Estimated by a model fitted to DFT

[ML-predicted hybrid DFT (HSE06)] 4H-carborundum (P63mc), vanadium-on-Si substitution adjacent to a vanadium-on-Si substitution: pairing energy (positive = bound) for vanadium_{Si}^{-} + vanadium_{Si}^{-} ⇌ (vanadium_{Si}-vanadium_{Si})^{2-} = -0.22 eV